Surrogate-model predictions

Q: What does estimated HSE06 hybrid DFT give for the F_O–Cd_Ge pair in quartz-type GeO₂ (remark: shallow levels aren't counted)?
A: The (+/0) defect level above the top of the valence band is 1.09 eV.

Q: What does estimated HSE06 hybrid DFT give for migration of the Ba_Al–V_Al pair in wurtzite AlN (q=-4)?
A: The migration barrier is 3.07 eV.

Task: estimate the ML-predicted HSE06 hybrid DFT result for a defect pair of vanadium in an interstitial position and hydrogen in an interstitial position in Hf1 O2 (space group Pca2₁) (remark: shallow levels aren't counted).
Answer: (3+/2+) defect level above the top of the valence band 3.02 eV

Task: estimate the ML-HSE06 hybrid DFT result for the Nᵢ–C_N pair in α-GaN (remark: shallow levels aren't counted).
Answer: (3+/2+) defect level above the top of the valence band 0.4 eV

Task: estimate the ML-predicted HSE06 hybrid DFT result for the Clᵢ–La_Hf pair in zircon-type HfSiO₄.
Answer: E_bind (> 0 is attractive) for E_F = E_v + E_g/2 0.58 eV

Task: estimate the estimated HSE06 hybrid DFT result for Ti on Hf's site next to interstitial Cr in HfZrO4 (space group Pc) (an ordered alloy).
Answer: E_bind (> 0 is attractive) for E_F = E_v + E_g/2 0.67 eV

Task: estimate the estimated r2SCAN meta-GGA result for interstitial vanadium diffusion in diamond-cubic Ge (q=0).
Answer: migration barrier 0.85 eV

Task: estimate the surrogate HSE06 hybrid DFT result for the Se_N–Fe_B pair in B1 N1 (space group F4̄3m).
Answer: E_bind (> 0 is attractive) for (Fe_B–Se_N)⁻ formed from Fe_B⁻ + Se_N⁺ + e⁻ 1.7 eV

Q: What does surrogate HSE06 hybrid DFT give for the Ta_W–S_Se pair in 2H-WSe₂ (space group P6₃/mmc)?
A: The E_bind (> 0 is attractive) for neutral defects is 0.02 eV.

Task: estimate the ML-HSE06 hybrid DFT result for Zn on Ga's site next to Zn on Ga's site in zinc-blende GaP (space group F-43m).
Answer: E_bind (> 0 is attractive) for (Zn_Ga–Zn_Ga)⁻ formed from Zn_Ga⁻ + Zn_Ga⁻ + h⁺ -0.02 eV

Task: estimate the estimated HSE06 hybrid DFT result for the Mn_Zn–Li_Zn pair in zinc-blende ZnSe.
Answer: E_bind (> 0 is attractive) for neutral defects 0.8 eV

Q: What does ML-estimated r2SCAN meta-GGA give for Beᵢ migration in garnet Y₃Al₅O₁₂ (q=+2)?
A: The migration barrier is 0.86 eV.